Cs₃KV₄Si₃Cl₉ [P2₁/c, No. 14] (at 300 K) was studied in ML-r2SCAN+U+rVV10, where its thermal-conductivity-weighted median phonon group velocity equals 1.5 km s⁻¹.